| Compound | Space group | Functional | Result |
|---|---|---|---|
| Co$_{2}$BaC$_{2}$O$_{7}$ | C2/c | ML-r2SCAN+U | effective mass (holes) 11.4 mₑ |
| LaAlF6 | Fm-3m | ML-r2SCAN meta-GGA | effective mass (holes) 5.4 mₑ |
| C10H9NO2Se | P-1 | ML-r2SCAN+rVV10 | effective mass (holes) 6.0 mₑ |
| TaVO$_{4}$ | Cmcm | ML-r2SCAN+U | effective mass (holes) 6.0 mₑ |
| Cs8Ba4Te7Se | Ibam | ML-r2SCAN+rVV10 | effective mass (holes) 3.3 mₑ |
| SmY3Mg2Ru2O12 | Cm | ML-r2SCAN meta-GGA | effective mass (holes) 6.4 mₑ |
| NbHfYO$_{6}$ | P2/c | ML-r2SCAN meta-GGA | effective mass (holes) 2.69 mₑ |
| KFrPoF$_{6}$ | Cm | ML-r2SCAN meta-GGA | effective mass (holes) 7.4 mₑ |
| Hg$_{2}$Fe$_{7}$Mg$_{8}$Se$_{8}$S$_{10}$ | P2$_{1}$/m | ML-r2SCAN+rVV10 | effective mass (holes) 5.1 mₑ |
| RbSO4H | C2/c, monoclinic | ML-r2SCAN+rVV10, averaged at 300 K | avg. m$_{h}$* 20.4 mₑ |
| TiMnBa$_{2}$O$_{6}$ | R-3m | ML-r2SCAN meta-GGA | effective mass (holes) 3.06 mₑ |
| BaAsF$_{7}$ | P-1 | ML-r2SCAN meta-GGA | effective mass (holes) 5.5 mₑ |
| lanthanum fluoride selenide | Pnma | ML-r2SCAN+rVV10 | effective mass (holes) 1.07 mₑ |
| Ba(MnO3)2·F2O | C2/c | ML-r2SCAN meta-GGA | effective mass (holes) 12.2 mₑ |
| Sn$_{5}$Fe$_{3}$Mn$_{2}$Na$_{10}$S$_{20}$ | I222 | ML-r2SCAN meta-GGA | effective mass (holes) 16.6 mₑ |
| W$_{2}$Sc$_{3}$Y$_{3}$O$_{12}$ | Cm | ML-r2SCAN+U | effective mass (holes) 6.7 mₑ |